Crystal & Method & Grain boundary segregation free energy [eV] \\
\hline
Au in the Cu matrix (T = 800 K) & ML-r2SCAN & -0.32 \\
K in the Ti matrix (T = 900 K) & ML-r2SCAN & -0.48 \\
Cd in W at 700 K & ML-r2SCAN & -1.44 \\
I in the Ir matrix (T = 900 K) & ML-r2SCAN & -1.75 \\